# Surrogate-model predictions for known or invented materials

Q: What does ML-r2SCAN+rVV10 give for P4/nmm LaOF(001) deposited on R3m MoS2(0001) (remark: this method failed a lab check)?
A: The ideal work of separation (W_sep) is 0.37 J/m^2.

Q: What does ML-r2SCAN+rVV10 give for P6_3/mmc C(0001) deposited on P3_221 CaIr2P2(10-10) (remark: this method failed a lab check)?
A: The ideal work of separation (W_sep) is 0.46 J/m^2.

Task: estimate the ML-r2SCAN+rVV10 result for R-3m PtCoO2(0001) on P63/mmc MoSe2(0001) (remark: this method failed a lab check).
Answer: ideal work of separation (W_sep) 2.08 J/m^2

Q: What does ML-r2SCAN+rVV10 give for Pnnm Bi2O2S(021) deposited on F-43m CdTe(110) (remark: this method failed a lab check)?
A: The ideal work of separation (W_sep) is 0.36 J/m^2.

Q: What does ML-r2SCAN+rVV10 give for Pm-3m FeCo(110) deposited on F-43m ZnS(110) (remark: this method failed a lab check)?
A: The ideal work of separation (W_sep) is 1.77 J/m^2.

Q: What does ML-r2SCAN+rVV10 give for P6_3/mmc InSe(0001) deposited on F-43m ZnS(110) (remark: this method failed a lab check)?
A: The ideal work of separation (W_sep) is 0.22 J/m^2.

Task: estimate the ML-r2SCAN+rVV10 result for P-6m2 TaN(11-20) deposited on R-3m Bi3Se4(0001), fit 2 (remark: this method failed a lab check).
Answer: ideal work of separation (W_sep) 2.27 J/m^2

Task: estimate the ML-r2SCAN+rVV10 result for I4/mcm TlInSe2(100) deposited on Fd-3m Si(111) (remark: this method failed a lab check).
Answer: ideal work of separation (W_sep) 1.38 J/m^2

Task: estimate the ML-r2SCAN+rVV10 result for Im-3m Na(110) deposited on Pnma SnSe(100) (remark: this method failed a lab check).
Answer: ideal work of separation (W_sep) 0.67 J/m^2

Task: estimate the ML-r2SCAN+rVV10 result for F-43m GaAs(100) deposited on I-42d ZnGeP2(110) (remark: this method failed a lab check).
Answer: ideal work of separation (W_sep) 1.41 J/m^2

Q: What does ML-r2SCAN+rVV10 give for Pa-3 RuS2(100) on Cmc21 SrBi2Ta2O9(100) (remark: this method failed a lab check)?
A: The ideal work of separation (W_sep) is 1.36 J/m^2.

Task: estimate the ML-r2SCAN+rVV10 result for Fm-3m LiCl(100) deposited on R-3m NaScO2(0001) (remark: this method failed a lab check).
Answer: ideal work of separation (W_sep) 0.31 J/m^2

Q: What does ML-r2SCAN+rVV10 give for R-3m NaScO2(0001) deposited on P4_132 Ta3Al2C(100) (remark: this method failed a lab check)?
A: The ideal work of separation (W_sep) is 1.72 J/m^2.

Q: What does ML-r2SCAN+rVV10 give for P-31c Ti3O(0001) deposited on Pm-3m BaSnO3(110), fit 3 (remark: this method failed a lab check)?
A: The ideal work of separation (W_sep) is 4.42 J/m^2.

Task: estimate the ML-r2SCAN+rVV10 result for I4/mcm Ta5Si3(110) deposited on Fd-3m ZnGa2O4(110), fit 2 (remark: this method failed a lab check).
Answer: ideal work of separation (W_sep) 3.10 J/m^2

Q: What does ML-r2SCAN+rVV10 give for P4/mmm TaRu(101) deposited on Fd-3m YNi2(111) (remark: this method failed a lab check)?
A: The ideal work of separation (W_sep) is 3.80 J/m^2.